Formula & Symmetry & Functional & Result \\
\hline
La3Ge3Pd24S2 & P-4m2 & ML-r2SCAN+rVV10, from the Fermi surface & mean plasma frequency 2.49 eV \\
Pd₅GaAl₂ & No. 65 & ML-r²SCAN & plasma frequency 4.84 eV \\
Sc4FeAl & C2/c & ML-r²SCAN & plasma frequency 1.77 eV \\
Sc₄AlInN & No. 129 & ML-r²SCAN & plasma frequency 1.84 eV \\
Sc₂FeAg & No. 123 & ML-r²SCAN & plasma frequency 4.75 eV \\
ScMnGa₇Ru₄Au₂ & No. 215 & ML-r²SCAN & plasma frequency 3.57 eV \\
ScV₃C₄ & No. 29 & ML-r2SCAN, from the Fermi surface & mean plasma frequency 2.58 eV \\
Sr₂Zn₅Sn₃ & No. 113 & ML-r²SCAN & plasma frequency 3.78 eV \\
Fe2Ni & C2/m & ML-r²SCAN & plasma frequency 6.31 eV \\
BaGeBi₂Pd₁₅Pb₂ & No. 187 & ML-r²SCAN & plasma frequency 2.98 eV \\
Ba₃TaAs₄ & No. 62 & ML-r2SCAN+rVV10 & plasma frequency 1.42 eV \\
Ag₅Se₃ & No. 2 & ML-r²SCAN & plasma frequency 1.78 eV \\